ML-r²SCAN with hybrid band edges predicts that an a-Hf₂La₂O₇/ML MoS₂ stack (remark: a learned potential made the glass; this method failed a lab check) has a conduction band offset (Hf₂La₂O₇ minus MoS₂) of 3.43 eV.
ML-r²SCAN+rVV10 predicts that bilayer CdC4N2H4F2 (remark: this method failed a lab check) has a reversible work of separation per unit interface area of 0.411 J m⁻².
ML-r²SCAN+rVV10 gives Ba₃Nb₂VO₉ (P6₃mc, #186) a shear elastic modulus of 78 GPa.
ML-r²SCAN+rVV10 predicts that cubic SrCl₂(110) deposited on tetragonal AlInP₂(100) [zincblende (110)] (remark: this method failed a lab check) has a work of separation (WoS) of 0.67 J m⁻².
ML-r²SCAN+rVV10 with HSE06 band edges gives the BeO(112̄0)/Nb(110) interface an n-type Schottky barrier height of 4.72 eV.
ML-r²SCAN+rVV10 predicts that Zr₇S₁₀ (R32, #155) has a predicted Eg of 0.00 eV.
ML-HSE06 gives Ge15H15Cl5Cu5N3S3 (Cm) a predicted Eg of 1.96 eV.
ML-r2SCAN predicts that amorphous aluminum silicon magnesium oxide (Si/(Al+Si+Mg) = 0.34, Mg/(Al+Si+Mg) = 0.27) (remark: a learned potential made the glass) has a per-atom formation energy of -3.00 eV per atom.
ML-RPBE gives the Cr₄GeC₂S(101̄0) surface (P6̄m2, #187) a DFT-RPBE COOH adsorption energy of -0.55 eV.
ML-r²SCAN with HSE06 band edges predicts that a Cd antisite on the Bi site in Cd₂Ge₃Bi₂Se₆O₁₇ (C2/m, #12) (in the growth environment that most promotes this defect) (remark: further charges may be stable) has a formation energy with the Fermi level at midgap of 0.43 eV.
ML-r²SCAN+rVV10 predicts that rhombohedral MgCN₂(112̄0) deposited on trigonal HfS₂(0001) (remark: this method failed a lab check) has a work of separation (WoS) of 0.29 J m⁻².
ML-HSE06 gives La3MoAs5 (P4212) a predicted Eg of 0.00 eV.
ML-r2SCAN predicts that CaHf₄S₈ (R3̄m, #166) has a shear elastic modulus of 35.0 GPa.
ML-r2SCAN predicts that Na in the Ag matrix (T = 400 K) has a GB segregation free energy of -0.30 eV.
ML-r2SCAN predicts that the Fe₃GeSn₂(202̄1) surface (P6/mmm, #191) has an electron work function of 4.40 eV.
ML-r²SCAN+rVV10 predicts that a bilayer of ScAgP₂Se₆ (remark: this method failed a lab check) has a reversible work of separation per unit interface area of 0.253 J m⁻².
an ML model of the study of adsorption in HSE06 (starting from r²SCAN+rVV10's structures) gives the Ag₂MgGeS₄(1 1 0) surface (I4̄, #82) a HSE06 ΔE_ads(S) of 0.31 eV.
ML-r²SCAN+rVV10 gives Ba3Hg3Bi4 (I-43d) a ħω_p of 1.48 eV.
ML-r²SCAN+rVV10 gives Pnma PtSi(100) on R-3m CuInO2(11-20) (remark: this method failed a lab check) a work of separation (WoS) of 2.21 J m⁻².
ML-r²SCAN+rVV10 with HSE06 band edges gives MoSi2-type TaNi₂(110) on cubic ScNiBi(110) (remark: this method failed a lab check) an n-type Schottky barrier height of 0.20 eV.
ML-r2SCAN predicts that Sc₃NiSb₂ (Pnma, #62) has a ħω_p of 1.59 eV.
ML-HSE06+SOC predicts that AlAs0.9375P0.0625/ZnSe0.6875Te0.3125 on Si0.5625Ge0.4375(001) (remark: this method failed a lab check) has a VBO (AlAs₀.₉₃₇₅P₀.₀₆₂₅ − ZnSe₀.₆₈₇₅Te₀.₃₁₂₅) of -0.17 eV.
ML-r²SCAN+rVV10 with HSE06 band edges predicts that a rock-salt NaI(100)/rhombohedral Sb₂TeSe₂(0001) heterostructure has a VBO (NaI − Sb₂TeSe₂) of -1.11 eV.
ML-r²SCAN+rVV10 with HSE06 band edges gives monolayer SnSe2 on HfSiS (remark: this method failed a lab check) an n-type Schottky barrier height of 0.20 eV.
ML-r2SCAN predicts that TmCoSi₃ (Cmmm, #65) has a shear elastic modulus of 86 GPa.
ML-r2SCAN predicts that dilute-limit In incorporation in niobium (Im3̄m, #229) has a ΔH_sol (elemental solute reference) of -0.33 eV.
ML-r2SCAN predicts that EuInGe₂O₇ (C2, #5) has an effective mass of a hole (m*h) of 6.2 mₑ.
ML-r²SCAN with HSE06 band edges gives P on Ag's site in ThZr3AgPS5O2 (P21/c) (remark: further charges may be stable) a (0/−1) acceptor level above the valence band of 1.22 eV.
ML-r2SCAN predicts that BaMgMoO₅ (P2₁2₁2₁, #19) has a static dielectric constant κ of 14.0.
ML-r²SCAN+rVV10 gives the HfBi₂(0 1 0) surface (Pnnm, #58) an electron work function of 4.37 eV.
ML-HSE06 gives the GaWSe₃(101̄1) surface (P3, #143) (from the bulk band edges) an ionisation energy of 5.35 eV.
ML-r2SCAN gives largely disordered La₃Ru on an a-SiO₂ substrate (remark: a learned potential made the glass; this method failed a lab check) an effective work function of 2.97 eV.